ML estimates for materials that may not exist:

orthorhombic RhIrGa₆ (001) (Cmmm) was studied in ML-RPBE, where its RPBE-calculated hydrogen adsorption energy ΔE_H* equals -0.16 eV. monoclinic Gd₂GeO₅ (100) (P2₁/c) was studied in an ML model of the study of adsorption in HSE06 (starting from r2SCAN's structures), where its adsorption energy E_ads of OH calculated with the HSE06 hybrid functional equals 2.09 eV.